Estimated by a model fitted to DFT

P-62m Pd2Si(0001) on P3121 GeO2(10-10)
functional: ML-estimated r²SCAN+rVV10
remark: this method failed a lab check: work of separation
work of separation (WoS): 2.4 J/m^2

tetragonal TiGa₃ (001)/tetragonal Hf₃Ge (100)
functional: ML-estimated r²SCAN+rVV10
work of separation (WoS): 3.25 J/m^2

I4/mmm TaNi2(001) on Cmcm Pd3Te2(010)
functional: ML-estimated r²SCAN+rVV10
work of separation (WoS): 3.17 J/m^2

hexagonal SrPd₅ (0001)/B2 ErMg (110)
functional: ML-estimated r²SCAN+rVV10
work of separation (WoS): 4.13 J/m^2

P-6m2 MoP(10-10) on Pm-3m YZn(100)
functional: ML-estimated r²SCAN+rVV10
work of separation (WoS): 3.8 J/m^2

tetragonal NbTe₄ (111)/C15 YRh₂ (111)
functional: ML-estimated r²SCAN+rVV10
work of separation (WoS): 2.63 J/m^2

tetragonal Sn (110)/orthorhombic RbO (013)
functional: ML-estimated r²SCAN+rVV10
remark: this method failed a lab check: work of separation
work of separation (WoS): 0.34 J/m^2

trigonal MgBr₂ (0001)/rock-salt KH (100)
functional: ML-estimated r²SCAN+rVV10
work of separation (WoS): 0.14 J/m^2

cubic LaH₂ (111)/rutile RuO₂ (110)
functional: ML-estimated r²SCAN+rVV10
work of separation (WoS): 4.16 J/m^2

Pb (111)/La-terminated X1 oxyorthosilicate-structured La₂SiO₅ (010) interface
functional: ML-estimated r²SCAN+rVV10
remark: this method failed a lab check: a work of adhesion's change between two substrates
interfacial cleavage energy: 0.59 J/m^2

tetragonal Zr₂Si (001)/scheelite-type HfGeO₄ (001)
functional: ML-estimated r²SCAN+rVV10
remark: this method failed a lab check: work of separation
work of separation (WoS): 3.23 J/m^2

Fm-3m InTe(100) on I41/amd Mo2N(001)
functional: ML-estimated r²SCAN+rVV10
work of separation (WoS): 1.89 J/m^2

tetragonal Ba₂Nb₅O₉ (001)/B2 YAg (100)
functional: ML-estimated r²SCAN+rVV10
work of separation (WoS): 2.24 J/m^2

tetragonal CuAu (001)/L12 VRh₃ (111)
functional: ML-estimated r²SCAN+rVV10
work of separation (WoS): 3.87 J/m^2

rhombohedral Y₂C (0001)/bcc Ta (110)
functional: ML-estimated r²SCAN+rVV10
work of separation (WoS): 2.85 J/m^2

Pnma Cr3C2(001) on R-3m Ti8C5(01-12)
functional: ML-estimated r²SCAN+rVV10
work of separation (WoS): 4 J/m^2

cubic SrTiO₃ (110)/orthorhombic InS (010)
functional: ML-estimated r²SCAN+rVV10
work of separation (WoS): 0.86 J/m^2

tetragonal Cu₂CdSnS₄ (103)/pyrochlore Ca₂Ta₂O₇ (100)
functional: ML-estimated r²SCAN+rVV10
work of separation (WoS): 0.74 J/m^2

hexagonal FeSn (0001)/cubic TaIr₃ (100)
functional: ML-estimated r²SCAN+rVV10
work of separation (WoS): 4.85 J/m^2

rhombohedral PdCoO₂ (0001)/hexagonal NbSi₂ (0001)
functional: ML-estimated r²SCAN+rVV10
work of separation (WoS): 5.59 J/m^2

α-Ti₂Se (100)/tetragonal Nb₄O₅ (100)
functional: ML-estimated r²SCAN+rVV10
work of separation (WoS): 3.78 J/m^2

tetragonal PtS (101)/cubic OsSi (100)
functional: ML-estimated r²SCAN+rVV10
work of separation (WoS): 2.3 J/m^2

P63/mmc MnAs(10-10) on P6322 Ni3N(11-21)
functional: ML-estimated r²SCAN+rVV10
work of separation (WoS): 2.27 J/m^2

tetragonal MnIr (110)/monoclinic CoGe (001)
functional: ML-estimated r²SCAN+rVV10
work of separation (WoS): 4.31 J/m^2

F-43m AgI(110) on I-42d CuAlSe2(110)
functional: ML-estimated r²SCAN+rVV10
work of separation (WoS): 0.38 J/m^2

C2/m Ni3Sn4(20-1) on R-3m Pt2Te3(0001)
functional: ML-estimated r²SCAN+rVV10
work of separation (WoS): 0.96 J/m^2

rock-salt ThSe (100)/413 MAX phase AlTi₄N₃ (0001)
functional: ML-estimated r²SCAN+rVV10
work of separation (WoS): 2.43 J/m^2

Pnma Ba3GeO(010) on I-42m Cu2CdSnS4(001)
functional: ML-estimated r²SCAN+rVV10
work of separation (WoS): 1.23 J/m^2

Pnma PbBr2(101) on P42/mnm NiF2(100)
functional: ML-estimated r²SCAN+rVV10
work of separation (WoS): 0.42 J/m^2

Pnma PtSi(100) on P4/mmm MnPt(001)
functional: ML-estimated r²SCAN+rVV10
work of separation (WoS): 3.55 J/m^2

cubic CsF (110)/orthorhombic RbO (011)
functional: ML-estimated r²SCAN+rVV10
work of separation (WoS): 0.32 J/m^2

P4/nmm WO3(001) on Pmc21 AlGaN2(100) [wurtzite (11-20)]
functional: ML-estimated r²SCAN+rVV10
work of separation (WoS): 1.14 J/m^2